Estimated by a model fitted to DFT

{"compound": "MgB2 (10-10) (P6/mmm) covered by Re (0001) (P63/mmc)", "method": "ML-estimated r2SCAN+rVV10", "work of separation [J/m2]": 5.06}
{"compound": "CaUO4 (01-12) (R-3m) covered by BaMoO3 (100) (Pm-3m)", "method": "ML-estimated r2SCAN+rVV10", "remark": "this method failed a lab check: work of separation", "work of separation [J/m2]": 1.71}
{"compound": "PdCoO2 (0001) (R-3m) covered by TaN (10-11) (P-6m2)", "method": "ML-estimated r2SCAN+rVV10", "work of separation [J/m2]": 5.88}
{"compound": "CuInS2 (110) (I-42d) covered by LaTaO4 (001) (P21/c)", "method": "ML-estimated r2SCAN+rVV10", "work of separation [J/m2]": 0.9}
{"compound": "SnTe (111) (Fm-3m) covered by Sc5Ge3 (0001) (P63/mcm)", "method": "ML-estimated r2SCAN+rVV10", "remark": "this method failed a lab check: work of separation", "work of separation [J/m2]": 2.07}
{"compound": "Zr3Al3C5 (0001) (P63/mmc) covered by V2GaC (10-10) (P63/mmc)", "method": "ML-estimated r2SCAN+rVV10", "work of separation [J/m2]": 1.69}
{"compound": "P63/mmc Tm(0001) on Fd-3m LaRu2(111)", "method": "ML-estimated r2SCAN+rVV10", "work of separation [J/m2]": 2.89}
{"compound": "P4/mmm MnPd(001) on I41md NbP(103)", "method": "ML-estimated r2SCAN+rVV10", "work of separation [J/m2]": 3.37}
{"compound": "KMgH3 (110) (Pm-3m) covered by HfB2 (10-11) (P6/mmm)", "method": "ML-estimated r2SCAN+rVV10", "remark": "this method failed a lab check: work of separation", "work of separation [J/m2]": 1.63}
{"compound": "Ca(001) on Ta-ended Ta2N(10−11) (ε-Fe2N structure)", "method": "ML-estimated r2SCAN+rVV10", "remark": "this method has passed no lab check, and failed one on pairs that react", "work of separation [J/m2]": 2.51}
{"compound": "Sr (001)/TaN (001) (rock salt structure) interface", "method": "ML-estimated r2SCAN+rVV10", "remark": "this method has passed no lab check, and failed one on pairs that react", "work of separation [J/m2]": 1.27}
{"compound": "Nb3B2 (100) (P4/mbm) covered by TiAl (110) (P4/mmm)", "method": "ML-estimated r2SCAN+rVV10", "work of separation [J/m2]": 3.81}